According to ML-r2SCAN+rVV10, amorphous Ge-Te (27 at.% Te, balance Ge) (remark: a learned potential made the glass) has a density of 5.39 g/cc.
At the ML-r²SCAN level, a (123) slab of orthorhombic Pt6Cu5Si (Immm) shows an E_vac − E_F of 5.21 eV.
At the ML-r²SCAN level, orthorhombic GaO(NH2) (Pmm2) shows a hole effective mass m_h* of 1.51 mₑ.
At the ML-HSE06 on a learned potential's paths level, O_i diffusion in trigonal Bi4As3PO12 (P3m1) (path: the easiest) shows a barrier height for migration of 0.96 eV.